Predictions of a model fitted to DFT (not first-principles results).

a VIr/ZnO(0001) Schottky contact was studied in ML-DFT-r2SCAN, where its interfacial energy σ equals -0.51 J/m².
Within ML-DFT-r2SCAN, a TiRe/GaAs(110) Schottky contact is found to have an interfacial energy σ of 0.51 J/m².